Estimates, from a fitted model

Columns: ML-estimated bulk modulus [GPa]; ML-estimated H_V [GPa]; ML-estimated coefficient of linear thermal expansion [10⁻⁶/K]; ML-estimated thermal conductivity [W/(m K)]
Cu$_{2}$Mo$_{3}$B: 252, 11.8, 8.6, 23.3
SrMgSi$_{2}$O$_{6}$: 104, 7.6, 9.8, 4.24
K$_{4}$PbBr$_{6}$: 13.3, 0.291, 37.8, 0.50
LaB2W2: 165, 13.3, 5.0, 18.8
EuAlCu4: 86, 4.60, 15.8, 36.6
KCdFe2H7: 31.9, 2.46, 22.6, 1.99
Ba$_{0.25}$Sr$_{0.75}$BrF: 47.8, 1.05, 25.6, 1.09
LaSn$_{7}$Rh$_{2}$ (space group I4/mmm, #139): 85, 3.46, 14.1, 11.7